Estimates for ideal, clean interfaces

Formula	Method	Remark	Work of separation [J/m²]
Al(111) covered by LaTe(100)	surrogate r2SCAN+rVV10	-	1.12
Bi2GeTe4(0001) covered by CaMg2As2(0001)	surrogate r2SCAN+rVV10	-	0.51
YScO3(001) covered by Hf5Ge3(10-10)	surrogate r2SCAN+rVV10	this method failed a lab check: work of separation	2.79
Pmmn Cu3Al(001) on P63/mmc Ti2GaC(0001)	surrogate r2SCAN+rVV10	-	4.14
TaSi2(10-11) covered by PtSb(10-11)	surrogate r2SCAN+rVV10	-	2.7
Fe3Al(100) covered by Tl(10-10)	surrogate r2SCAN+rVV10	-	1.98
Mo(110) covered by Ti3Ge(101)	surrogate r2SCAN+rVV10	-	4.38
Nd2O2Se(0001) covered by Bi2Te3(0001)	surrogate r2SCAN+rVV10	-	0.42